Estimated by a model fitted to DFT

- tetragonal Hf<sub>3</sub>Te<sub>2</sub>(001)/cubic Rb<sub>2</sub>TeCl<sub>6</sub>(100): ML-estimated r2SCAN+rVV10 (remark: this method failed a lab check: work of separation) work of separation 0.17 J/m²
- tetragonal Mo<sub>5</sub>Si<sub>3</sub>(110)/rhombohedral RbDyO<sub>2</sub>(10-14): ML-estimated r2SCAN+rVV10 (remark: this method failed a lab check: work of separation) work of separation 1.44 J/m²
- Im-3m W(110) on Pm-3m TiRu(111): ML-estimated r2SCAN+rVV10 work of separation 4.96 J/m²
- hexagonal Re(0001)/fcc Pt(110): ML-estimated r2SCAN+rVV10 work of separation 4.62 J/m²